Estimates from a network trained on simulations for possibly hypothetical materials.

At the ML-DFT (r2SCAN) level, the (111) surface of Sr2LaSn5 in Cmcm shows a workfunction of 3.33 eV.

At the ML-r2SCAN+rVV10 level, TlYMgCl6 in P-31c shows a formation energy from the elements of -2.22 eV atom⁻¹.

At the ML-r2SCAN+rVV10 level, amorphous Ni95Bi5 oxide (remark: a learned potential made the glass) shows a density ρ of 6.17 g cm⁻³.

At the ML-r2SCAN+rVV10 level, ZrTiH3 in Cmcm shows a modulus of rigidity (G) of 75 GPa.

According to ML-r2SCAN+rVV10, amorphous Ge80Sr20 oxide (remark: a learned potential made the glass) has a density ρ of 4.22 g cm⁻³.

At the ML-DFT (r2SCAN) level, KCo4Al2As2 in P4/mmm shows a bulk modulus B of 58 GPa.

According to ML-DFT (r2SCAN), amorphous SiO2/HfO2 with a mixed-oxide dipole layer (50% Sr, 50% Zr) (remark: a learned potential made the glass; this method failed a lab check; the HfO2 is largely crystalline) has a Vth shift of -0.695 V.

At the ML-r2SCAN+rVV10 level, a-C-B (27 at.% B, balance C, density 2.583 g/cm³) (remark: a learned potential made the glass) shows a ΔEf of 0.50 eV atom⁻¹.